| crystal | space group | functional | Debye temperature θD [K] |
|---|---|---|---|
| spinel Sc2Se4Zn | - | ML-r2SCAN+rVV10 | 293 |
| CoTi2Y | P4/mmm, No. 123 | ML-r2SCAN meta-GGA | 366 |
| FeOS | P1, No. 1 | ML-r2SCAN+rVV10 | 483 |
| Al2In3NiB3Rh6 | P6/mmm | ML-r2SCAN meta-GGA | 413 |
| O10Sr2Ta2Te | Pbca, No. 61 | ML-r2SCAN meta-GGA | 381 |
| As2CaRh5 | Immm, No. 71 | ML-r2SCAN meta-GGA | 335 |
| O3SbSc4 | I4/mmm, No. 139 | ML-r2SCAN meta-GGA | 481 |
| BaNb3Ni4O11 | Cm | ML-r2SCAN meta-GGA | 479 |
| AlCo4Hf2Si4 | Immm, No. 71 | ML-r2SCAN meta-GGA | 528 |
| Au4PaSc5 | P4/mmm, No. 123 | ML-r2SCAN meta-GGA | 243 |
| NaBa2Zn3O6 | Fmmm | ML-r2SCAN meta-GGA | 338 |
| Ho2Ni2Sb | P4/mbm | ML-r2SCAN meta-GGA | 254 |